Calculated results with some random noise added

formula & space group & case & functional & binding energy (positive if they attract) (Fermi level at mid-gap) [eV] \\
\hline
α-quartz SiO$_{2}$ & P3$_{2}$21, no. 154 & complex formed by nitrogen substituting for oxygen and sulfur substituting for oxygen (N$_\text{O}$–S$_\text{O}$) & approximate HSE06 & 0.11 \\